Surrogate-model predictions

When Mg(0001) [P6_3/mmc]/LaRu2(110) [Fd-3m] is calculated with ML-estimated r2SCAN+rVV10, the work of separation (WoS) is 2.37 J m-2.
We ran ML-estimated r2SCAN+rVV10 on RuO2(101) [P4_2/mnm]/ScB2(11-20) [P6/mmm] and found that its work of separation (WoS) is 4.26 J m-2.
We ran ML-estimated r2SCAN+rVV10 on Ru(0001) [P6_3/mmc]/La2BiO2(101) [I4/mmm] and found that its work of separation (WoS) is 2.21 J m-2.
We ran ML-estimated r2SCAN+rVV10 on TaRu(111) [P4/mmm]/MoN(10-11) [P6_3mc] and found that its work of separation (WoS) is 4.05 J m-2.
When Pd3Te2(021) [Cmcm]/YSF(0001) [P6_3/mmc] is calculated with ML-estimated r2SCAN+rVV10 (remark: this method failed a lab check: work of separation), the work of separation (WoS) is 0.47 J m-2.
We ran ML-estimated r2SCAN+rVV10 on Nb(110) on Li3PO4(010) (remark: this method failed a lab check: a work of adhesion's change between two substrates) and found that its interfacial cleavage energy is 0.74 J m-2.
We ran ML-estimated r2SCAN+rVV10 on Re(0001) on VSi-terminated V3Si(001) (remark: this method has passed no lab check, and failed one on pairs that react) and found that its interfacial cleavage energy is 5.53 J m-2.
When Pt(001) on ZrN(110) (rock salt structure) is calculated with ML-estimated r2SCAN+rVV10 (remark: this method has passed no lab check, and failed one on pairs that react), the interfacial cleavage energy is 4.69 J m-2.
When SrSn(001) [Cmcm]/Pt(111) [Fm-3m] is calculated with ML-estimated r2SCAN+rVV10, the work of separation (WoS) is 2.7 J m-2.
When YSi2(10-10) [P6/mmm]/CuInS2(110) [I-42d] is calculated with ML-estimated r2SCAN+rVV10 (remark: this method failed a lab check: work of separation), the work of separation (WoS) is 0.75 J m-2.
We ran ML-estimated r2SCAN+rVV10 on NbGa3(112) [I4/mmm]/GeTe(11-20) [R3m] (remark: this method failed a lab check: work of separation) and found that its work of separation (WoS) is 1.06 J m-2.
We ran ML-estimated r2SCAN+rVV10 on KO(111) [Cmce]/BiVO4(010) [Pbcn] and found that its work of separation (WoS) is 0.47 J m-2.
When TaB(010) [Cmcm]/Zr2N2S(0001) [P6_3/mmc] is calculated with ML-estimated r2SCAN+rVV10 (remark: this method failed a lab check: work of separation), the work of separation (WoS) is 4.21 J m-2.
When Pm-3m MgPd(110) on P6222 NbSi2(10-10) is calculated with ML-estimated r2SCAN+rVV10, the work of separation (WoS) is 2.44 J m-2.
When Pm-3m YPt3(110) on P6/mmm LaCu2(0001) is calculated with ML-estimated r2SCAN+rVV10, the work of separation (WoS) is 3.78 J m-2.
We ran ML-estimated r2SCAN+rVV10 on Ga2O3(100) [C2/m]/PbSe(111) [Fm-3m] and found that its work of separation (WoS) is 0.34 J m-2.